Estimated by a model fitted to DFT

Calculations on ε-Cu₁₅Si₄(110) deposited on orthorhombic CoGe₂(201) with ML-r2SCAN+rVV10 yield a work of separation of 2.44 J/m².
Calculations on Nb(110) on Mo-ended Mo2B(001) (CuAl2 structure) with ML-r2SCAN+rVV10 (remark: this method has passed no lab check, and failed one on pairs that react) yield a work of separation of 5.17 J/m².
Calculations on NaCl-type TbAs(100) deposited on rhombohedral RbTmS₂(0001) with ML-r2SCAN+rVV10 (remark: this method failed a lab check: work of separation) yield a work of separation of 0.25 J/m².
Calculations on hexagonal TaB₂(101̄2) deposited on rhombohedral Ni₃S₂(101̄1) with ML-r2SCAN+rVV10 yield a work of separation of 2.75 J/m².
With ML-r2SCAN+rVV10, we obtain for cubic TmMg(100) deposited on cubic TbHg(111) a work of separation of 2.25 J/m².
With ML-r2SCAN+rVV10, we obtain for 3C-Ag(100) deposited on cubic Yb(100) a work of separation of 2.04 J/m².
Calculations on antifluorite Rh₂P(100) deposited on cubic YSe(100) with ML-r2SCAN+rVV10 yield a work of separation of 2.97 J/m².
With ML-r2SCAN+rVV10, we obtain for cubic CoSi(110) deposited on face-centered cubic Al(110) a work of separation of 2.4 J/m².
With ML-r2SCAN+rVV10, we obtain for γ-Ni(111) deposited on orthorhombic SrN₆(011) (remark: this method failed a lab check: work of separation) a work of separation of 0.68 J/m².
With ML-r2SCAN+rVV10, we obtain for cubic CoSi(100) deposited on δ-TaNi₃(010) a work of separation of 4.88 J/m².
With ML-r2SCAN+rVV10, we obtain for Pa-3 CuS2(110) on Fm-3m Au(100) a work of separation of 1.14 J/m².
With ML-r2SCAN+rVV10, we obtain for an Ir(111) coating on tetragonal zirconia-type HfO₂(001) (remark: this method failed a lab check: a work of adhesion's change between two substrates) a work of separation of 1.46 J/m².
Calculations on an Ir(001) coating on α-silicon nitride-type Si₃N₄(101̄0) with ML-r2SCAN+rVV10 (remark: this method failed its lab check) yield a work of separation of 3.17 J/m².
With ML-r2SCAN+rVV10, we obtain for P42/mnm NiF2(110) on F-43m CdTe(110) a work of separation of 0.62 J/m².
With ML-r2SCAN+rVV10, we obtain for cubic Ir(111) deposited on MgCu2-type YPt₂(110) a work of separation of 3.91 J/m².
Calculations on cubic PbTe(110) deposited on α-SrTa₂O₆(001) with ML-r2SCAN+rVV10 yield a work of separation of 0.57 J/m².
Calculations on P4/nmm SnO(001) on Immm Na2PtO2(001) with ML-r2SCAN+rVV10 yield a work of separation of 0.35 J/m².
With ML-r2SCAN+rVV10, we obtain for tetragonal FePt(001) deposited on L12 Ni₃Si(100) a work of separation of 4.6 J/m².
With ML-r2SCAN+rVV10, we obtain for monoclinic ZrS₃(001) deposited on orthorhombic BiTaO₄(010) a work of separation of 0.23 J/m².
With ML-r2SCAN+rVV10, we obtain for hexagonal close-packed Os(101̄1) deposited on cubic Na₂Se(110) (remark: this method failed a lab check: work of separation) a work of separation of 1.37 J/m².
With ML-r2SCAN+rVV10, we obtain for anti-ThCr2Si2-type Gd₂BiO₂(001) deposited on hexagonal Ti₂AlC(0001) a work of separation of 3.43 J/m².
Calculations on monoclinic Zn₃Mo₂O₉(102̄) deposited on hexagonal CdS(112̄0) with ML-r2SCAN+rVV10 yield a work of separation of 0.5 J/m².
With ML-r2SCAN+rVV10, we obtain for P213 PtAl(100) on P21 HfZrO4(001) [ferroelectric hafnia (100)] (remark: this method failed a lab check: work of separation) a work of separation of 1.84 J/m².
With ML-r2SCAN+rVV10, we obtain for hexagonal NbSe₂(0001) deposited on orthorhombic CaCl₂(010) (remark: this method failed a lab check: work of separation) a work of separation of 0.19 J/m².
With ML-r2SCAN+rVV10, we obtain for R-3m NaYS2(10-11) on R-3m Th3N4(0001) a work of separation of 0.84 J/m².
Calculations on cubic LiZn(110) deposited on orthorhombic Zn₂SnO₄(010) [spinel (110)] with ML-r2SCAN+rVV10 (remark: this method failed a lab check: work of separation) yield a work of separation of 2.95 J/m².
Calculations on rhombohedral LiCoO₂(101̄4) deposited on cubic GaAs(110) with ML-r2SCAN+rVV10 yield a work of separation of 0.99 J/m².
Calculations on cubic MgAu(100) deposited on orthorhombic Nb₃B₄(001) with ML-r2SCAN+rVV10 yield a work of separation of 3.63 J/m².
Calculations on rhombohedral RbErS₂(0001) deposited on tetragonal BaS₃(100) with ML-r2SCAN+rVV10 yield a work of separation of 0.49 J/m².
Calculations on hexagonal Ru(101̄0) deposited on hexagonal Ti(101̄0) with ML-r2SCAN+rVV10 yield a work of separation of 5.98 J/m².
Calculations on tetragonal NbP(001) deposited on tetragonal TaMoN(001) with ML-r2SCAN+rVV10 yield a work of separation of 2.74 J/m².
Calculations on P6/mmm YSi2(10-11) on Pnma Sr2Sn(001) with ML-r2SCAN+rVV10 (remark: this method failed a lab check: work of separation) yield a work of separation of 1.06 J/m².